Surrogate-model predictions

- MgPd(111) (Pm-3m) grown on GeO2(100) (P4_2/mnm): estimated r²SCAN+rVV10 (remark: this method failed a lab check: work of separation) work of separation 1.54 J/m²
- P4/nmm SnO(001) on F-43m CuBr(100): estimated r²SCAN+rVV10 work of separation 0.63 J/m²
- Tl2PtCl6(111) (Fm-3m) grown on GaGeTe(0001) (R-3m): estimated r²SCAN+rVV10 work of separation 0.3 J/m²
- Pbca HfO2(001) on Fm-3m Li3Sb(110): estimated r²SCAN+rVV10 work of separation 1.36 J/m²
- Hf5Ge3(10-10) (P6_3/mcm) grown on LaTaO4(100) (P2_1/c): estimated r²SCAN+rVV10 (remark: this method failed a lab check: work of separation) work of separation 2.03 J/m²
- Ta(110) (Im-3m) grown on LiTaO3(11-20) (R3c): estimated r²SCAN+rVV10 (remark: this method failed a lab check: work of separation) work of separation 2.43 J/m²
- I4/mmm Rb2CaH4(001) on Fm-3m RbF(100): estimated r²SCAN+rVV10 work of separation 0.16 J/m²
- MnGa(001) (P4/mmm) grown on La(0001) (P6_3/mmc): estimated r²SCAN+rVV10 work of separation 2.67 J/m²
- Ni3B(011) (Pnma) grown on ThNi2(10-11) (P6/mmm): estimated r²SCAN+rVV10 work of separation 3.91 J/m²
- Ti2AlN(0001) (P6_3/mmc) grown on ScAlO3(100) (Pnma): estimated r²SCAN+rVV10 (remark: this method failed a lab check: work of separation) work of separation 2.79 J/m²
- Pm-3m LaZn(100) on I4/mmm TiAl3(101): estimated r²SCAN+rVV10 work of separation 2.96 J/m²
- Pn-3m Cu2O(110) on I4/m Ba2CaWO6(112): estimated r²SCAN+rVV10 work of separation 1.22 J/m²
- TiB2(10-12) (P6/mmm) grown on AlN(10-10) (P6_3mc): estimated r²SCAN+rVV10 (remark: this method failed a lab check: work of separation) work of separation 2.34 J/m²
- CuCl(100) (F-43m) grown on ZrO2(100) (P4_2/nmc): estimated r²SCAN+rVV10 work of separation 0.8 J/m²
- Hf(0001) in contact with V2C(110): estimated r²SCAN+rVV10 (remark: this method has passed no lab check, and failed one on pairs that react) work of separation 4.24 J/m²
- TaP(101) (I4_1md) grown on YCo5(11-21) (P6/mmm): estimated r²SCAN+rVV10 work of separation 3.98 J/m²
- Cr(110) in contact with MgWO4(−111): estimated r²SCAN+rVV10 (remark: this method failed a lab check: a work of adhesion's change between two substrates) work of separation 1.86 J/m²
- Pb(001) on Ti-ended Ti2SC(0001) (211 MAX structure): estimated r²SCAN+rVV10 (remark: this method has passed no lab check, and failed one on pairs that react) work of separation 2.48 J/m²
- NaTlO2(10-14) (R-3m) grown on CdAs2O6(10-10) (P-31m): estimated r²SCAN+rVV10 work of separation 1.03 J/m²
- Ta2AlC(0001) (P6_3/mmc) grown on BaH2(001) (Pnma): estimated r²SCAN+rVV10 (remark: this method failed a lab check: work of separation) work of separation 1.41 J/m²
- ZnSiN2(010) (Pna2_1) grown on KMgF3(110) (Pm-3m): estimated r²SCAN+rVV10 work of separation 0.82 J/m²
- Fe(110) (Im-3m) grown on Na3P(0001) (P6_3/mmc): estimated r²SCAN+rVV10 (remark: this method failed a lab check: work of separation) work of separation 0.71 J/m²
- Li(110) in contact with Ta2C(01−12): estimated r²SCAN+rVV10 (remark: this method has passed no lab check, and failed one on pairs that react) work of separation 2.26 J/m²
- CoSn(0001) (P6/mmm) grown on PbSe(100) (Fm-3m): estimated r²SCAN+rVV10 (remark: this method failed a lab check: work of separation) work of separation 1.68 J/m²